Machine-learning estimates, not calculations

compound & system & theory & energy barrier for diffusion (excluding formation) [eV] \\
\hline
ZnTe & -1 state of interstitial As atoms, zinc-blende & estimated HSE06 & 0.63 \\